Estimates from a network trained on simulations for materials that may not exist (not first-principles results)

Calculations on RbKAg2S2 (P4mm) (at 300 K) with ML-r2SCAN+rVV10 yield an isotopically pure lattice thermal conductivity of 0.7 W/(m·K). Calculations on NaLa2SbO6 (P21/c) (at 300 K) with ML-r²SCAN yield an isotopically pure lattice thermal conductivity of 2.7 W/(m·K). Calculations on CrAlPr2O6 (No. 1) with ML-r2SCAN+rVV10 yield an isotope-pure κ_ph at room temperature, averaged over directions (BTE, r2SCAN) of 6 W/(m·K). Calculations on C14H12Ni3Ta2O12 (No. 2) (at 300 K) with ML-r2SCAN+rVV10 yield an isotopically pure lattice thermal conductivity of 1.8 W/(m·K). With ML-r2SCAN+rVV10, we obtain for AlBe2AgTe4 (No. 121) (temperature: 300) an isotope-pure κ_ph at room temperature, averaged over directions (BTE, r2SCAN) of 7 W/(m·K). Calculations on NaGa4AgH2O8 (Pmn21) (at 300 K) with ML-r²SCAN yield an isotopically pure lattice thermal conductivity of 4 W/(m·K). With ML-r2SCAN+rVV10, we obtain for Al2MgSiP4 (No. 31) (temperature: 300) an isotope-pure κ_ph at room temperature, averaged over directions (BTE, r2SCAN) of 35 W/(m·K). Calculations on SnSc3GeBTeSe7 (No. 12) with ML-r2SCAN+rVV10 yield an isotope-pure κ_ph at room temperature, averaged over directions (BTE, r2SCAN) of 1.2 W/(m·K). Calculations on Cr3YBO12 (No. 1) (at 300 K) with ML-r²SCAN yield an isotopically pure lattice thermal conductivity of 1.0 W/(m·K). Calculations on MoRb2O2F4 (No. 11) with ML-r²SCAN yield an isotope-pure κ_ph at room temperature, averaged over directions (BTE, r2SCAN) of 0.7 W/(m·K). With ML-r²SCAN, we obtain for Be2Si2AsP3 (C2) an isotope-pure κ_ph at room temperature, averaged over directions (BTE, r2SCAN) of 90 W/(m·K). Calculations on UBr2Cl2 (No. 12) with ML-r2SCAN+rVV10 yield an isotope-pure κ_ph at room temperature, averaged over directions (BTE, r2SCAN) of 1.3 W/(m·K). With ML-r2SCAN+U, we obtain for Ir4Co3O10Cl2 (No. 12) (at 300 K) an isotopically pure lattice thermal conductivity of 11 W/(m·K). Calculations on Sr3GeB24C (No. 21) (at 300 K) with ML-r²SCAN yield an isotopically pure lattice thermal conductivity of 37 W/(m·K). With ML-r²SCAN, we obtain for SnZr3Cs7Br3O10 (No. 139) (at 300 K) an isotopically pure lattice thermal conductivity of 1.5 W/(m·K). With ML-r²SCAN, we obtain for C14H26N4 (No. 2) an isotope-pure κ_ph at room temperature, averaged over directions (BTE, r2SCAN) of 1.7 W/(m·K).